Compound; Symmetry; Theory; Formation energy [eV per atom]
SGe7As12; R-3; ML-r2SCAN meta-GGA; -0.02
Mg3Rh4Al; Im-3m; ML-r2SCAN meta-GGA; -0.69
Zr3TiN5; P6_3/mmc; ML-r2SCAN meta-GGA; -1.66
LaScO3; P6_3cm; ML-r2SCAN meta-GGA; -3.75
CoSiAg2Sn2Pd9; Pnma; ML-r2SCAN meta-GGA; -0.34
Al2MnIr3; R-3m; ML-r2SCAN meta-GGA; -0.68
La4Bi3Sb12; Cmcm; ML-r2SCAN+rVV10; -0.63
La2PbO2S3; Pnma; ML-r2SCAN meta-GGA; -2.27